Compound	Theory	Remark	Density [g/cm³]
Ge38La13Se49 glass	ML-r2SCAN+rVV10	a learned potential made the glass	5.1
Hf0.77Si0.23OxNy glass (N/(N+O) = 0.34)	ML-r2SCAN+rVV10	a learned potential made the glass	8.4